Source of all values: a machine-learned model estimating the named method's output, not calculations or measurements. Some random noise has been added.

For the Au(111)/TiSi(001) interface after the addition of H at a coverage of 1/4 ML (remark: not checked against measurements), the interfacial work of separation (both surfaces relaxed, impurity retained by the one that binds it more strongly) expected from ML-estimated DFT (r2SCAN) is 1.7 J/m².
What does ML-estimated DFT (r2SCAN) give for the work of separation of an overlayer of Ir(111) on O-terminated PtCoO2(0001) with 8.3e14 Cl atoms per square centimetre at the buried interface (remark: not checked against measurements)? 0.1 J/m².
For the Sb(0001)/LaOBr(001) boundary decorated with 2.2 atoms of F per square nanometre (remark: not checked against measurements), the separation energy per unit area (after relaxation, impurity kept on the side that minimizes the energy) expected from ML-estimated DFT (r2SCAN) is 0.3 J/m².
With exchange and correlation described by ML-estimated r²SCAN+rVV10, the interfacial work of separation (both surfaces relaxed, impurity retained by the one that binds it more strongly) for the Hf(0001)/Ta2C(01-11) interface with Ti at an areal density of 7.7 nm^-2 (remark: this method has passed no lab check, and failed one on pairs that react) is 4.09 J/m².
The predicted relaxed separation work (lower of the values for leaving the impurity on the film or on the substrate) for the Os(0001)/B-terminated NbB2(0001) interface with 5.2e14 atoms/cm² of C (remark: not checked against measurements), using ML-estimated DFT (r2SCAN), is 2.22 J/m².
In ML-estimated r²SCAN+rVV10, the relaxed adhesion energy (work per area to split the interface, minimized over which surface keeps the impurity) associated with Ag(111) bonded to Nb2O5(111) with 2.0e14 C atoms per square centimetre in between (remark: this method failed a lab check: a work of adhesion's change between two substrates) is 0.7 J/m².
Entry for Au(001) deposited over 0.18 ML of C on V-terminated VB2(0001) (remark: this method has passed no lab check, and failed one on pairs that react): ML-estimated r²SCAN+rVV10 impurity-modified work of separation = 3.5 J/m².
For AgMg(110) in contact with Mg-terminated MgB2(0001) across an interface containing 0.42 ML of F (remark: this method has passed no lab check, and failed one on pairs that react), we find the ML-estimated r²SCAN+rVV10 interfacial work of separation (both surfaces relaxed, impurity retained by the one that binds it more strongly) to be 1.32 J/m².
The short answer is that the ML-estimated DFT (r2SCAN) interfacial work of separation (both surfaces relaxed, impurity retained by the one that binds it more strongly) for the In(101)-on-VB(111) interface carrying 11.4 atoms/nm² of Al (remark: not checked against measurements) is about 1.4 J/m².
The value we adopt for the ML-estimated r²SCAN+rVV10 impurity-modified work of separation of the CuAu(101)/rock salt-structured TaN(110) stack with a sheet density of 6.1e14 O atoms per cm² between the layers (remark: this method has passed no lab check, and failed one on pairs that react) is 0.49 J/m².
